C12H26Br2N2O2 in P2/m | ML-r2SCAN+rVV10 | shear modulus G: 5.9 GPa
NaF (100)/orthorhombic CsPbBr$_3$ (010) junction | ML-r2SCAN+rVV10 (remark: this method failed a lab check) | work of separation per unit area: 0.29 J m-2
iridium in Fm$\bar{3}$m, single gallium impurity atom | ML-r2SCAN meta-GGA | dissolution energy from the elemental solute: -0.46 eV
Al2SbSe in R3m | ML-r2SCAN meta-GGA | shear modulus G: 16.5 GPa
GaMnGdSrO$_6$ in P2$_1$ | ML-r2SCAN+U | E$_f$: -2.79 eV atom⁻¹
(21$\bar{3}$1)-oriented Pt$_7$Sc$_{12}$Ba$_2$ surface in P$\bar{6}$ | ML-r2SCAN meta-GGA | surface energy per unit area: 1.06 J m-2
GaN with an a-Si$_{0.8}$Sc$_{0.2}$O$_{1.16}$N$_{0.5}$ overlayer | ML-r2SCAN with hybrid band edges (remark: a learned potential made the glass; this method failed a lab check) | conduction band offset (barrier for electrons): 2.98 eV
TaGe2 on GaN(000-1) | ML-r2SCAN meta-GGA | interface energy: 1.93 J m-2
Hg$_{0.375}$Cd$_{0.625}$Se$_{0.625}$Te$_{0.375}$/Hg$_x$Cd$_{1-x}$Te (x = 0.5) heterostructure, (001) orientation, at the in-plane lattice constant of MgTe | ML-HSE06 + spin-orbit coupling (remark: this method failed a lab check) | valence band step from Hg$_{0.5}$Cd$_{0.5}$Te to Hg$_{0.375}$Cd$_{0.625}$Se$_{0.625}$Te$_{0.375}$: -0.31 eV
Ba3Ga2Si2Sn10Rh in P4/mmm | ML-r2SCAN meta-GGA | plasma frequency: 3.61 eV
Ga$_2$Ca$_5$Sb$_6$ in Pbam, Ge$_{\mathrm{Sb}}$, under the most favorable growth conditions for the defect | ML-r2SCAN+rVV10 with HSE06 band edges (remark: further charges may be stable) | ΔH$_f$ (E$_F$ = E$_{VBM}$ + E$_g$/2): 0.29 eV
Cr (110) bonded to NaTaO$_3$ (010) | ML-r2SCAN+rVV10 with HSE06 band edges | E$_c$ − E$_F$ at the interface: 0.13 eV
Si0.46875Ge0.53125/Si0.6875Ge0.3125 on Ge(001) | ML-HSE06 + spin-orbit coupling (remark: this method failed a lab check) | conduction band step from Si$_{0.46875}$Ge$_{0.53125}$ to Si$_{0.6875}$Ge$_{0.3125}$: -0.21 eV
Tl$_2$K$_3$Fr$_3$P$_4$ in Ibam | ML-r2SCAN meta-GGA | κ$_L$ (avg., isotopically pure, 300 K, r2SCAN-BTE): 0.41 W/(m·K)
PtTi$_3$C in Pm$\bar{3}$m | ML-r2SCAN meta-GGA | E$_f$: -0.92 eV atom⁻¹
Pm-3n Nb3Pt(100) on P21/c HfO2(10-1) | ML-r2SCAN+rVV10 (remark: this method failed a lab check) | work of separation per unit area: 2.50 J m-2